README: all listed values are machine-learned estimates of what the stated method would give and should not be cited as calculations or measurements. Some random noise has been added.

ML-estimated r2SCAN+rVV10 puts the impurity-modified work of separation for an interface holding 9.8 atoms of Al per square nanometre between Au(111) and Re-ended ReB₂(0001) (remark: this method has passed no lab check, and failed one on pairs that react) at 3.1 J/m^2.
In the case of a layer of Al(111) on a substrate of HfC(110) with 0.29 ML of Cl sandwiched between them (remark: this method has passed no lab check, and failed one on pairs that react), the relaxed adhesion energy (work per area to split the interface, minimized over which surface keeps the impurity) from ML-estimated r2SCAN+rVV10 is 2.4 J/m^2.
Property: pair binding energy for neutral defects (energy released on pairing); system: Mn on Ge's site next to interstitial Li in diamond-cubic Ge (Fd-3m); ML-estimated HSE06 hybrid DFT value: 1.07 eV.
What does ML-estimated HSE06 hybrid DFT give for the pair binding energy (neutral pair from neutral constituents, energy cost of separating the pair) of the (F_O + F_i) complex in cubic yttrium(III) oxide? 4.2 eV.
This section concerns the Ag(001)-on-Nb₂O₅(111) interface carrying F impurities at 6.0e14 cm⁻² (remark: not checked against measurements), whose interfacial work of separation (both surfaces relaxed, impurity retained by the one that binds it more strongly) in ML-estimated r2SCAN meta-GGA is about 0.7 J/m^2.
Result for the Sc_i defect at the interface that Si(001) forms with Ca (remark: an idealized interface), ML-estimated r2SCAN meta-GGA level, dopant segregation energy: -0.73 eV.
In ML-estimated r2SCAN meta-GGA, the relaxed work of adhesion associated with B-ended VB₂(0001) coated with Pb(111), with 2.9e14 atoms/cm² of H at the boundary (remark: not checked against measurements) is 0.72 J/m^2.
Turning to the Au(111)/Pd-ended PdCoO₂(0001) interface with 0.57 ML of N (remark: not checked against measurements), the ML-estimated r2SCAN meta-GGA relaxed film-substrate work of separation amounts to 0.8 J/m^2.
Using ML-estimated HSE06 hybrid DFT, we find that the binding energy (neutral defects, positive means attraction) for Pd on Mo's site next to interstitial Pd in 2H-MoS2 (P63/mmc) is 1.7 eV.
